MgSn(VO4)2 (#12) / ML-r2SCAN meta-GGA / valence-band Fröhlich constant: 3.3
Ag3TaTe3O (#160) / ML-r2SCAN+rVV10 and r2SCAN / valence-band Fröhlich constant: 0.35
La3ONS2 (#1) / ML-r2SCAN meta-GGA / valence-band Fröhlich constant: 3.4
BaScFePbO5 (#15) / ML-r2SCAN meta-GGA / valence-band Fröhlich constant: 4.0
RbUBS4 (#11) / ML-r2SCAN meta-GGA / valence-band Fröhlich constant: 4.2
Ag3CrO3F3 (R3) / ML-r2SCAN meta-GGA / valence-band Fröhlich constant: 4.6
InSc3S6 (Cm) / ML-r2SCAN meta-GGA / valence-band Fröhlich constant: 1.64
Ca2Al2Bi14Ru7O40 (#12) / ML-r2SCAN meta-GGA / valence-band Fröhlich constant: 3.10
Yb2Te2S2O13 (P-1) / ML-r2SCAN meta-GGA / valence-band Fröhlich constant: 8.1
SrCaMgSbP (#36) / ML-r2SCAN+rVV10 and r2SCAN / valence-band Fröhlich constant: 1.00
neodymium sulfide iodide (NdSI) (#129) / ML-r2SCAN+rVV10 and r2SCAN / valence-band Fröhlich constant: 2.20
Ba2NbN3 (#15) / ML-r2SCAN meta-GGA / valence-band Fröhlich constant: 3.3
Ba3TiO5 (#123) / ML-r2SCAN+U / valence-band Fröhlich constant: 5.3
Rb3LaGe3P2S11 (P-1) / ML-r2SCAN+rVV10 and r2SCAN / valence-band Fröhlich constant: 4.0
CrW7Se3S21 (C2) / ML-r2SCAN meta-GGA / valence-band Fröhlich constant: 0.182
Ag3TaSe3S (#26) / ML-r2SCAN+rVV10 and r2SCAN / valence-band Fröhlich constant: 0.44